Estimated by a model fitted to DFT

- ferroelectric orthorhombic HfO2, Ta at a site normally held by Hf adjacent to substitutional Sn on the Hf site: ML-HSE06 fixed-charge binding energy for Sn_Hf(-2) + Ta_Hf(-5) → Sn_Hf–Ta_Hf(-7) -0.97 eV